Surrogate-model predictions

HfO2 [Pca21], complex of Sr substituting for Hf and an extra Cu atom between lattice sites at nearest-neighbour separation by ML-predicted HSE06 => binding energy of the complex formed via Sr_Hf(0) + Cu_i(+2) → Sr_Hf–Cu_i(+2) 0.34 eV